About these data: all values are estimated by a machine-learned model of the named method and are neither calculated nor measured. Some random noise has been added.

The interfacial segregation energy (energy at the preferred interface site, taking the semiconductor interior as zero) obtained with ML-predicted r2SCAN for the Ti interstitial at the Si(110) face beneath a layer of Sn (remark: an idealized interface) is -1.6 eV.
The ML-predicted HSE06 functional places the neutral-state binding energy for InGaAs2 (P-4m2) with the vanadium-on-Ga substitution sitting right next to the C interstitial at 2.23 eV.
We consider Mg at a site normally held by Si at the buried interface of K (bcc)-covered SiGe(110) (remark: an idealized interface), for which the ML-predicted r2SCAN dopant segregation energy is about -1.9 eV.
Applied to the Al(111)/TaB(111) (CrB structure) junction incorporating 2.5 S atoms per square nanometre (remark: not checked against measurements), ML-predicted r2SCAN gives the work of adhesion (energy per area to part the interface into relaxed surfaces, leaving the impurity where the energy is lower) as about 1.7 J/m2.
Q: What is the ML-predicted HSE06 complex binding energy (sum of the two neutral formation energies minus that of the neutral pair) for monolayer MoS2 containing substitutional La on the Mo site and a single Fe adatom as nearest neighbours? A: 2.18 eV.
Property: binding energy (drop in energy from two distant neutral defects to one neutral pair); system: the 1NN complex of Cr at an interstitial site with interstitial Zr in silicon; ML-predicted HSE06 value: about 1.06 eV.
We consider an interface holding F at a dose of 6.5e14 cm^-2 between Au(111) and WO3(001) (monoclinic tungsten trioxide structure) (remark: not checked against measurements), for which the ML-predicted r2SCAN relaxed adhesion energy (work per area to split the interface, minimized over which surface keeps the impurity) is 0.4 J/m².
In this work, the binding energy (cost of moving the two defects far apart, all species neutral) for litharge-type SnO with Sr substituting for Sn sitting right next to one Fe atom in place of a host Sn atom at the ML-predicted HSE06 level is 0.1 eV.
This section concerns Co at an interstitial site at the interface between LaIr2 and Si(110) (remark: an idealized interface), whose dopant segregation energy (best interface site relative to the semiconductor interior, negative if the interface is preferred) in ML-predicted r2SCAN is -2.61 eV.
The ML-predicted HSE06 functional places the binding energy (cost of moving the two defects far apart, all species neutral) for S substituting for Si paired with Li at a site normally held by Ge at nearest-neighbour distance in SiGe at 3.2 eV.
The predicted trapping energy (energy released when the neutral cluster binds one more neutral interstitial) for germanium containing the O interstitial attached to a complex of one vacancy and two N on adjoining lattice sites, using ML-predicted HSE06, is 2.5 eV.
The ML-predicted HSE06 value of the binding energy (separated minus paired, all defects neutral) for the Y_Ge substitutional defect and the Cu-on-Ge substitution on neighbouring sites in SiGe, ordered as zinc blende (the real alloy is random) is about 1.76 eV.
Checked the ML-predicted r2SCAN segregation energy (final minus initial energy as the dopant leaves the semiconductor interior for the best interface site) for Mg on the Ge sublattice at the interface between Ni3Ge and Ge(001) (remark: an idealized interface) and got -2.13 eV.
Checked the ML-predicted HSE06 pair stabilization energy (energy saved by combining two neutral defects into a neutral complex) for a single Ru interstitial directly beside the Fe_i defect in silicon and got about 1.07 eV.
ML-predicted HSE06 defect-defect binding energy for Ti on the Ge sublattice paired with the Fe-on-Ge substitution at nearest-neighbour distance in germanium (remark: all defects neutral): 1.5 eV.
